Output of a DFT surrogate for possibly hypothetical materials:

compound; functional; remark; ideal work of separation (W_sep) [J m⁻²]
Na (110) in contact with AlN (11−20); ML-r²SCAN+rVV10; this method failed a lab check; 0.71
Co (0001) in contact with WO3 (001); ML-r²SCAN+rVV10; this method failed a lab check; 0.99
K (110) in contact with CeO2 (110); ML-r²SCAN+rVV10; this method failed a lab check; 1.18
Li (110) in contact with Ni2Si (101); ML-r²SCAN+rVV10; this method failed a lab check; 2.46
Y (0001) in contact with YAlO3 (100); ML-r²SCAN+rVV10; this method failed a lab check; 1.94
Ba (110) in contact with SnO2 (100); ML-r²SCAN+rVV10; this method failed a lab check; 2.67
Mg (0001) in contact with C-terminated W2C (110); ML-r²SCAN+rVV10; this method failed a lab check; 2.32
Pt (001) in contact with rock salt-structured TaN (110); ML-r²SCAN+rVV10; this method failed a lab check; 4.87
Ti(0001) on LaPO4(010) (monazite structure); ML-r²SCAN+rVV10; this method failed a lab check; 1.37
Na (110) in contact with MoO3 (100); ML-r²SCAN+rVV10; this method failed a lab check; 2.09
Tl (0001) in contact with YAlO3 (100); ML-r²SCAN+rVV10; this method failed a lab check; 0.61
Nb (110) in contact with rutile-structured GeO2 (110); ML-r²SCAN+rVV10; this method failed a lab check; 2.71
Ir (001) in contact with Ta2C (01−12); ML-r²SCAN+rVV10; this method failed a lab check; 5.28
Al (001) in contact with TaC (110); ML-r²SCAN+rVV10; this method failed a lab check; 3.63
La(111) on ZrO2(100) (polar orthorhombic hafnia structure); ML-r²SCAN+rVV10; this method failed a lab check; 1.95
Ir (111) in contact with β-silicon nitride-structured Si3N4 (0001); ML-r²SCAN+rVV10; this method failed a lab check; 2.05
Cd (0001) in contact with MgO (110); ML-r²SCAN+rVV10; this method failed a lab check; 1.11
Mg (0001) in contact with rutile-structured SiO2 (110); ML-r²SCAN+rVV10; this method failed a lab check; 1.05
Pt (111) in contact with Mo2C (111); ML-r²SCAN+rVV10; this method failed a lab check; 4.08
Co (0001) in contact with Ta2O5 (110); ML-r²SCAN+rVV10; this method failed a lab check; 1.30
Ni (111) in contact with NbB (010); ML-r²SCAN+rVV10; this method failed a lab check; 4.66
CuZn (110) in contact with MgSiN2 (100); ML-r²SCAN+rVV10; this method failed a lab check; 1.77
Co (0001) in contact with C54-structured TiSi2 (001); ML-r²SCAN+rVV10; this method failed a lab check; 4.10
Ru (0001) in contact with S-terminated Ti2SC (0001); ML-r²SCAN+rVV10; this method failed a lab check; 2.67
Rh (111) in contact with LaScO3 (001); ML-r²SCAN+rVV10; this method failed a lab check; 1.67
Cd (0001) in contact with BaF2 (111); ML-r²SCAN+rVV10; this method failed a lab check; 0.36
In (101) in contact with MoO2 (100); ML-r²SCAN+rVV10; this method failed a lab check; 0.90
Co(0001) on NaTaO3(001) (orthorhombic perovskite structure); ML-r²SCAN+rVV10; this method failed a lab check; 1.19
Al3Sc (111) in contact with MoO2 (100); ML-r²SCAN+rVV10; this method failed a lab check; 2.10
TiN(001) on Li2O(110) (antifluorite structure); ML-r²SCAN+rVV10; this method failed a lab check; 1.05
Cu (111) in contact with AlF3 (11−20); ML-r²SCAN+rVV10; this method failed a lab check; 0.28
CuPd (110) in contact with Al-terminated Ti3AlC2 (0001); ML-r²SCAN+rVV10; this method failed a lab check; 3.88